Rough figures, taken from calculations and perturbed at random.

For Ge(100)/DyCl$_3$(001) (remark: 4f levels left out), the conduction band offset of Ge with respect to DyCl$_3$ at the approximate r²SCAN+rVV10 with HSE06 band edges level of theory is about -0.30 eV.
The approximate r²SCAN+rVV10 with HSE06 band edges value of the conduction band offset of HgI$_2$ with respect to InGaSb$_2$ for HgI$_2$(001)/InGaSb$_2$(001) [zincblende (100)] is -0.2 eV.
The short answer is that the approximate r²SCAN+rVV10 with HSE06 band edges conduction band offset of BaTiO$_3$ with respect to BiFeO$_3$ for P4mm BaTiO3(110) on R3c BiFeO3(11-20) is -0.9 eV.
What does approximate r²SCAN+rVV10 with HSE06 band edges give for the conduction band offset of La$_2$Sn$_2$O$_7$ with respect to Ba$_3$SiO$_5$ of Fd-3m La2Sn2O7(100) on I4/mcm Ba3SiO5(001)? -1.92 eV.
Approximate r²SCAN+rVV10 with HSE06 band edges conduction band offset of AlGaN$_2$ with respect to La$_2$Si$_2$O$_7$ for AlGaN$_2$(100) [wurtzite (11-20)]/La$_2$Si$_2$O$_7$(011): about -0.8 eV.
Turning to CdZnTe$_2$(100) [zincblende (110)]/La$_2$Zr$_2$O$_7$(110), the approximate r²SCAN+rVV10 with HSE06 band edges conduction band offset of CdZnTe$_2$ with respect to La$_2$Zr$_2$O$_7$ amounts to -0.77 eV.
According to approximate r²SCAN+rVV10 with HSE06 band edges, the conduction band offset of Zr$_2$N$_2$S with respect to CrCl$_3$ for Zr$_2$N$_2$S(0001)/CrCl$_3$(0001) equals about 1.22 eV.
In this work, the conduction band offset of HfO$_2$ with respect to ScAl$_3$N$_4$ for ferroelectric orthorhombic HfO$_2$(210)/ScAl$_3$N$_4$(010) [wurtzite (11-20)] at the approximate r²SCAN+rVV10 with HSE06 band edges level is about -0.5 eV.
Our approximate r²SCAN+rVV10 with HSE06 band edges estimate of the conduction band offset of AgSbF$_6$ with respect to Ga$_2$AsP for AgSbF$_6$(110)/Ga$_2$AsP(112) [zincblende (110)] is about -1.5 eV.
Within approximate r²SCAN+rVV10 with HSE06 band edges, the conduction band offset of Bi$_2$O$_2$Se with respect to SnSe$_2$ for Bi$_2$O$_2$Se(101)/SnSe$_2$(0001) comes to about 0.12 eV.
For RuAl$_2$(001)/Li$_2$Se(110), the approximate r²SCAN+rVV10 with HSE06 band edges conduction band offset of RuAl$_2$ with respect to Li$_2$Se is -0.77 eV.
Applied to Sb$_2$TeSe$_2$(0001)/ferroelectric orthorhombic HfO$_2$(100), approximate r²SCAN+rVV10 with HSE06 band edges gives the conduction band offset of Sb$_2$TeSe$_2$ with respect to HfO$_2$ as about -2.00 eV.
The conduction band offset of TiS$_3$ with respect to HfO$_2$ that approximate r²SCAN+rVV10 with HSE06 band edges assigns to TiS$_3$(001)/cubic HfO$_2$(110) is -4.27 eV.
Question: For ZnIn$_2$Te$_4$(100)/As$_2$Te$_3$(201), what is the conduction band offset of ZnIn$_2$Te$_4$ with respect to As$_2$Te$_3$ in approximate r²SCAN+rVV10 with HSE06 band edges? Answer: 0.4 eV.
